Crystal & Symmetry & System & Theory & Remark & Result \\
\hline
LuO4P & Cmcm & - & ML-r²SCAN & - & valence-band hole effective mass 2.5 mₑ \\
melt-quenched amorphous Cr0.53Fe0.23B0.24 & - & - & ML-r²SCAN & a learned potential made the glass & formation energy per atom 0.2 eV atom⁻¹ \\
Ni3Se & Pmmn & (0 1 0) surface plane & ML-RPBE & - & OH adsorption energy (RPBE) 0.6 eV \\
Cr5AsTe5 & C2/m & - & ML-r²SCAN & - & ρ(300 K) 69 uOhm cm \\
In0.5Al0.5P/In0.125Al0.875As0.9375P0.0625 on Al0.25Ga0.75P(001) & - & - & ML-HSE06 + SOC & this method failed a lab check & band offset CBM(In0.125Al0.875As0.9375P0.0625) − CBM(In0.5Al0.5P) -0.1 eV \\
Ge2Ru3Ta3WZr2 & I-42d & (1 1 0) surface plane & an ML model of the study of adsorption in HSE06+D4 (starting from r²SCAN's structures) & - & HSE06+D4 adsorption energy of hydrogen -1.2 eV \\
ZnGa2SnN4 & Pmn21 & - & ML-r²SCAN+rVV10 & - & estimated bandgap energy 1.3 eV \\
MnTe (2L) & - & - & ML-r²SCAN+rVV10 & this method failed a lab check & energy per unit area required to separate the layers 0.32 J m⁻² \\
AuBiGe2Sr & I-4m2 & - & ML-r²SCAN & - & estimated bandgap energy 0.0 eV \\
I4/mmm In(110) on Pm-3m Ca3PN(110) & - & - & ML-r²SCAN+rVV10 with HSE06 band edges & this method failed a lab check & ΦBn 1.1 eV \\
CaCuGe2Ni & I-4m2 & - & ML-r²SCAN & - & ħω_p 5.4 eV \\
CN2Zn & I-42d & Ni_i defect & an ML model of the study of a defect (r²SCAN, against HSE06's band edges) & further charges may be stable & mid-gap defect formation energy in the most favourable chemical-potential limit 3.1 eV \\